# Estimates from a network trained on simulations for known or invented materials (not calculations)

CsNaSiO3 (C2/m)
functional: ML-r2SCAN+rVV10
bulk elastic modulus: 47.3 GPa

Hf₄La₄O₅N₄I₆ (I4̄m2)
functional: ML-HSE
predicted band-gap energy: 2.88 eV

Zn2SnGeN4 (Pmn21), N vacancy
functional: ML-r2SCAN with HSE06 band edges
remark: further charges may be stable
transition level ε(+1/0) measured from the VBM: 1.95 eV

interface of Ga₀.₅₆₂₅In₀.₄₃₇₅As with Al₀.₂₅In₀.₇₅As (substrate: In₀.₃₁₂₅Ga₀.₆₈₇₅As(001))
functional: ML-HSE06 + SOC
remark: this method failed a lab check
conduction band offset (second layer relative to the first layer): 0.13 eV